Estimated by a model fitted to DFT

Task: estimate the ML-estimated HSE result for C on Si's site next to interstitial N in α-quartz SiO2 in P3221.
Answer: binding energy (positive if they attract) (between neutral defects) 1.27 eV

Task: estimate the ML-HSE result for a substitutional Ca impurity at the Hf site next to interstitial Ni in baddeleyite-type HfO2.
Answer: binding energy (positive if they attract) (between neutral defects) 4.64 eV

Task: estimate the surrogate HSE result for a substitutional Fe impurity at the Al site next to a substitutional Zr impurity at the Al site in α-Al2O3.
Answer: binding energy (positive if they attract) (Fe_Al(+1) + Zr_Al(+1) → Fe_Al–Zr_Al(+2)) -0.17 eV